Approximate values from a learned model for real and hypothetical materials (not calculations)

Calculations on the InP/Al0.9375Ga0.0625As interface on In0.875Al0.125As(110) with ML-HSE06 + SOC (remark: this method failed a lab check) yield a ΔEv (first layer relative to the second layer) of -0.10 eV.
Calculations on Cs2NaTbBr6 (space group #12) with ML-r2SCAN and r2SCAN+rVV10 yield a high-frequency dielectric constant ε∞ of 2.94.
Calculations on V_Sr migration in SrSnBi2 (space group #122) (path: the easiest) with ML-r2SCAN+rVV10 on a learned potential's paths yield an activation energy for migration of 0.92 eV.
Calculations on Er on Zr's site in Zr3SiO8 (space group I-42m) (in the growth that favours it most) with ML-r2SCAN with HSE06 band edges (remark: further charges may be stable) yield a defect formation energy with EF halfway between the VBM and CBM of -0.40 eV.
With ML-DFT-r2SCAN, we obtain for the (110) surface of In3Ga8 (space group Immm) a work function of 4.12 eV.
Calculations on KHg5Cl11 (space group #12) with ML-r2SCAN+rVV10 yield a mh of 3.4 m0.
Calculations on monoclinic ScNbO4(110) deposited on Sr3W2O9(01-12) [R-3c] with ML-r2SCAN+rVV10 with HSE06 band edges yield a ΔEv (film relative to the substrate) of -0.01 eV.
With an ML model of a dielectric-dependent hybrid + SOC, we obtain for La0.5Bi0.5Al0.75Sc0.25O3/PbTiO3 on SrSnO3(001) (remark: this method failed a lab check) a ΔEc (second layer relative to the first layer) of -0.95 eV.
Calculations on magnesium orthostannate(110) (space group #227) (from the bulk band edges) with ML-DFT-HSE06 yield a valence band maximum below the vacuum level of 7.85 eV.
Calculations on the interface between Sn(100) and Ta2O5(110) with ML-r2SCAN+rVV10 with HSE06 band edges yield a ΦBn of 1.68 eV.
With ML-r2SCAN+rVV10 with HSE06 band edges, we obtain for tetragonal PtS(101) contacted by MoSi2-type TaNi2(110) (remark: this method failed a lab check) a ΦBn of 0.75 eV.
With ML-r2SCAN+rVV10, we obtain for hexagonal TaB2(0001) on a hexagonal YCuO2(10-10) substrate, fit 2 (remark: this method failed a lab check) a work of separation of 2.49 J m-2.